Calculated results with some random noise added

According to approximate HSE, the vacancy-O pair (V<sub>W</sub>–O<sub>Se</sub>) in 2H-WSe<sub>2</sub> has a transition level above valence band (0/-1) of 0.93 eV. According to approximate HSE, the F-Lu pair (F<sub>i</sub>–Lu<sub>Hf</sub>) in m-HfO<sub>2</sub> (remark: the host may rearrange around Lu_Hf–F_i(-1); Lu_Hf–F_i can rearrange into a lower defect) has a transition level above valence band (-1/-2) of 1.72 eV. According to approximate HSE, the N-Mg pair (N<sub>O</sub>–Mg<sub>Al</sub>) in rhombohedral AlLaO<sub>3</sub> in R-3c (remark: Mg_Al–N_O(+1) has rearranged away from the named sites; the host may rearrange around Mg_Al–N_O(+1)) has a transition level above valence band (+2/+1) of 1.22 eV. At the approximate HSE level, the vacancy-P pair (V<sub>N</sub>–P<sub>Si</sub>) in beta-Si<sub>3</sub>N<sub>4</sub> (remark: P_Si–v_N can rearrange into a lower defect) shows a transition level above valence band (0/-3) of 4.15 eV. At the approximate HSE level, the H-vacancy pair (H<sub>i</sub>–V<sub>O</sub>) in monoclinic ZrO<sub>2</sub> (remark: the atom fills the vacancy) shows a transition level above valence band (+1/0) of 5.05 eV. At the approximate HSE level, W vacancy in 2H-WS2 in P63/mmc (remark: v_W(-3) may not be converged) shows a transition level above valence band (-2/-3) of 1.5 eV. At the approximate HSE level, the vacancy-Zn pair (V<sub>Ga</sub>–Zn<sub>Ga</sub>) in monoclinic Ga<sub>2</sub>O<sub>3</sub> (remark: Zn_Ga–v_Ga(-3) may not be converged; Zn_Ga–v_Ga(-4) may not be converged; Zn_Ga–v_Ga can rearrange into a lower defect) shows a transition level above valence band (-3/-4) of 2.28 eV. According to approximate HSE, the H-vacancy pair (H<sub>i</sub>–V<sub>Se</sub>) in zinc-blende ZnSe has a transition level above valence band (+1/-1) of 2.33 eV. According to approximate HSE, the N-Mg pair (N<sub>O</sub>–Mg<sub>Al</sub>) in alpha-Al<sub>2</sub>O<sub>3</sub> in R-3c has a transition level above valence band (+2/+1) of 1.37 eV. At the approximate HSE level, the C-C pair (C<sub>i</sub>–C<sub>Si</sub>) in Si-I (remark: at or just beyond a band edge in HSE06) shows a transition level above valence band (+1/0) of 0.14 eV. At the approximate HSE level, the Mg-B pair (Mg<sub>Si</sub>–B<sub>C</sub>) in 4H-SiC (remark: B_C–Mg_Si can rearrange into a lower defect) shows a transition level above valence band (-2/-3) of 2.95 eV. At the approximate HSE level, the vacancy-F pair (V<sub>In</sub>–F<sub>O</sub>) in bixbyite In<sub>2</sub>O<sub>3</sub> in Ia-3 (remark: the host may rearrange around F_O–v_In(+2); the host may rearrange around F_O–v_In(+1)) shows a transition level above valence band (+2/+1) of 0.31 eV. According to approximate HSE, the vacancy-Al pair (V<sub>Zn</sub>–Al<sub>Zn</sub>) in B4 ZnO has a transition level above valence band (0/-1) of 0.99 eV. At the approximate HSE level, the vacancy-Ta pair (V<sub>Hf</sub>–Ta<sub>Hf</sub>) in ZrHfO<sub>4</sub> in Pc (ordered alloy phase) (remark: Ta_Hf–v_Hf(-4) may not be converged; Ta_Hf–v_Hf(-5) may not be converged) shows a transition level above valence band (-4/-5) of 5.71 eV. According to approximate HSE, N on O's site in anatase TiO2 in I41/amd (remark: the host may rearrange around N_O(+7); N_O(+7) may not be converged) has a transition level above valence band (+7/+5) of 1.82 eV. According to approximate HSE, a Be vacancy (V<sub>Be</sub>) in bromellite (BeO) has a transition level above valence band (+1/0) of 1.62 eV.